# Output of a DFT surrogate for real and hypothetical materials (not calculations)

- Mo₃Ag₂Si₅ in Pmmn, no. 59: ML-DFT (r2SCAN) ρ0λ product 35.0 ×10⁻¹⁶ Ω m²
- Tl₃OTe₃ in P6₃/m, no. 176: ML-r²SCAN+rVV10 ρ0λ product 45.7 ×10⁻¹⁶ Ω m²
- O₂Pt₂Ga in Immm, no. 71: ML-DFT (r2SCAN) ρ0λ product 17.0 ×10⁻¹⁶ Ω m²
- In₄GaCa₂ in Cmmm, no. 65: ML-r²SCAN+rVV10 ρ0λ product 15.4 ×10⁻¹⁶ Ω m²
- YbGa2FeNi5Rh4 in P4/mmm: ML-DFT (r2SCAN) ρ0λ product 14.8 ×10⁻¹⁶ Ω m²
- Sc₅IrRu₄ in P4/mmm, no. 123: ML-DFT (r2SCAN) ρ0λ product 8.5 ×10⁻¹⁶ Ω m²
- CuC5 in Cmmm: ML-DFT (r2SCAN) ρ0λ product 19.2 ×10⁻¹⁶ Ω m²
- ZnGa4N5 in I-4: ML-DFT (r2SCAN) ρ0λ product 19.7 ×10⁻¹⁶ Ω m²
- Ba₇La₃Mg₂Si₂Ir in P3m1, no. 156: ML-DFT (r2SCAN) ρ0λ product 71 ×10⁻¹⁶ Ω m²
- Hf₃ThN₄ in P6₃/mmc, no. 194: ML-DFT (r2SCAN) ρ0λ product 13.5 ×10⁻¹⁶ Ω m²
- Ce₇Sc₁₂Zn₂₁Co₆Cu₁₅ in P1̄, no. 2: ML-DFT (r2SCAN) ρ0λ product 26.3 ×10⁻¹⁶ Ω m²
- Zn6Au5Sb in Immm: ML-DFT (r2SCAN) ρ0λ product 12.5 ×10⁻¹⁶ Ω m²
- Nb₅Mo₄V in P4/mmm, no. 123: ML-DFT (r2SCAN) ρ0λ product 9.0 ×10⁻¹⁶ Ω m²
- Ca₃La₂S₄ in P3̄m1, no. 164: ML-DFT (r2SCAN) ρ0λ product 37.1 ×10⁻¹⁶ Ω m²
- Y₄Pd₁₅Sn in P4/mmm, no. 123: ML-DFT (r2SCAN) ρ0λ product 24.1 ×10⁻¹⁶ Ω m²
- Cu2CrSn3(AsO4)6 in P1: ML-r²SCAN+U ρ0λ product 362 ×10⁻¹⁶ Ω m²